Values estimated by a neural network for known or invented materials (not calculations)

* L-FMg2N, S-for-F substitution: ML-r²SCAN with HSE06 band edges (remark: further charges may be stable) (-/0) level relative to the valence band maximum 1.17 eV
* AlGaP (81.25% Al)/InGaAs (50% In) (substrate: Al0.5625Ga0.4375As(001)): ML-HSE06+SOC (remark: this method failed a lab check) CBO (In0.5Ga0.5As relative to Al0.8125Ga0.1875P) -0.13 eV
* a-Ge0.79Ti0.21O2: ML-r²SCAN+rVV10 (remark: a learned potential made the glass) formation energy per atom -2.03 eV/atom
* Cd(0001)/V-terminated V2AlC(0001): ML-r²SCAN+rVV10 (remark: this method failed a lab check) interfacial work of separation 2.90 J/m²
* amorphous La0.8Hf0.2O1.6 on monolayer MoSe2: ML-r²SCAN with hybrid band edges (remark: a learned potential made the glass; this method failed a lab check) CBO (La0.8Hf0.2O1.6 relative to MoSe2) 3.32 eV
* PaHfMoO6 [P-31c], at 300 K: ML-r²SCAN+U κ_lat without phonon-isotope scattering 9.0 W/m·K
* As3Au4O16Sb [C2/c]: ML-r2SCAN formation enthalpy -0.79 eV/atom
* amorphous Sr56La26Hf12Bi6 oxide: ML-r²SCAN+rVV10 (remark: a learned potential made the glass) material density 5.80 g cm⁻³